{"compound": "β-Al0.75In0.5Ga0.75O3/β-AlGaO3 heterojunction (substrate: β-Al0.5In0.25Ga1.25O3(001))", "method": "an ML model of a dielectric-dependent hybrid + SOC", "remark": "this method failed a lab check", "valence band offset (β-Al0.75In0.5Ga0.75O3 relative to β-AlGaO3) [eV]": 0.21}
{"compound": "ZnAl2S4 (zinc thioaluminate)", "space_group": "Pm", "method": "ML-r²SCAN and r²SCAN+rVV10", "ε_∞": 4.87}